# Neural-network predictions (not first-principles results)

ML-r2SCAN+rVV10 predicts that monoclinic SrYIn2Te4 [#10] has a bandwidth of hyperbolic dispersion of 0.000 eV.